amorphous Si46Fe32P22 oxide by ML-r2SCAN meta-GGA (remark: a learned potential made the glass) → ε(0) 5.72
cubic IrAuZrMg [F-43m] by ML-r2SCAN meta-GGA → predicted energy band gap 0.00 eV
monoclinic CuPtHf2 (102) [P21/m] by an ML model of the study of adsorption in HSE06+D4 (starting from r²SCAN's structures) → CO adsorption energy (HSE06+D4) -2.43 eV
Co3Fe on amorphous Al2O3 with 4.5 O/nm² between them by ML-r2SCAN meta-GGA (remark: a learned potential made the glass; this method failed a lab check) → effective work function 5.17 eV
cubic Pd10In5Ti3Sc2 [Fm-3m] by ML-r2SCAN meta-GGA → resistivity ρ at 300 K 75 μΩ cm
P63/mmc Zr2InN(0001) covered by Fm-3m VN(100) by ML-r²SCAN+rVV10 (remark: this method failed a lab check) → work of separation per unit area 3.52 J/m²
non-crystalline SiO2–Al2O3 (89.5 mol% SiO2, 10.5 mol% Al2O3) by ML-r2SCAN meta-GGA (remark: a learned potential made the glass) → energy of formation (E_form) -2.93 eV/atom
tetragonal AlLiGeS4 [I-4] by ML-HSE06 hybrid DFT → predicted energy band gap 3.88 eV
orthorhombic ThZnRb2S4 [Imm2] by ML-r²SCAN+rVV10 → m_e* 0.77 m0
non-crystalline TiO2–SiO2–La2O3 (50.5 mol% TiO2, 39.6 mol% SiO2, 9.9 mol% La2O3) by an ML model of a learned potential → mass density 3.97 g cm⁻³
Sn(HF2)F3 [C2/c] by ML-r²SCAN+rVV10 → hole effective mass m_p* 8.6 m0
Fm-3m ErSb(100) on I41/a SrZnF4(112) by ML-r²SCAN+rVV10 (remark: this method failed a lab check) → work of separation per unit area 1.15 J/m²